ML-HSE06 gives Mg on Sr's site in SrMo4O8(PO4)2 in I-42m (remark: further charges may be stable) an acceptor ionization energy (0/1-) of 2.96 eV.
ML-r2SCAN+rVV10 with HSE06 band edges gives substitutional Li on the Cd site in Cd5Se4S in No. 156 (remark: further charges may be stable) an acceptor ionization energy (0/1-) of 0.11 eV.
ML-r2SCAN with HSE06 band edges predicts that substitutional Fe on the Ga site in CuGa2AsSe2 in No. 119 (remark: further charges may be stable) has an acceptor ionization energy (0/1-) of 0.53 eV.
ML-r2SCAN with HSE06 band edges predicts that substitutional Si on the As site in Ti2Ir2BiAs in No. 6 (remark: further charges may be stable) has an acceptor ionization energy (0/1-) of 0.00 eV.
ML-HSE06 gives Bi on the F site in Sr5Bi3F in No. 140 (remark: further charges may be stable) an acceptor ionization energy (0/1-) of 0.41 eV.
ML-DD-RSH-CAM gives substitutional Mg on the Al site in yttrium aluminium borate in No. 155 (remark: further charges may be stable) an acceptor ionization energy (0/1-) of 2.34 eV.
ML-r2SCAN+rVV10 with HSE06 band edges predicts that substitutional N on the Te site in barium tritelluride in No. 113 (remark: further charges may be stable) has an acceptor ionization energy (0/1-) of 0.63 eV.
ML-DD-RSH-CAM predicts that substitutional Ir on the Mg site in MgSi3S2 in No. 166 (remark: further charges may be stable) has an acceptor ionization energy (0/1-) of 1.32 eV.
ML-r2SCAN with HSE06 band edges gives As on the Si site in zinc silicon diarsenide in No. 122 (remark: further charges may be stable) an acceptor ionization energy (0/1-) of 1.43 eV.
ML-HSE06 gives substitutional F on the O site in Ca2ZnO3 in No. 36 (remark: further charges may be stable) an acceptor ionization energy (0/1-) of 3.90 eV.
ML-HSE06 gives substitutional Sb on the Te site in Te2SeO7 in No. 31 (remark: further charges may be stable) an acceptor ionization energy (0/1-) of 1.32 eV.
ML-r2SCAN+rVV10 with HSE06 band edges gives Be on the Te site in beryllium telluride in No. 164 (remark: further charges may be stable) an acceptor ionization energy (0/1-) of 1.44 eV.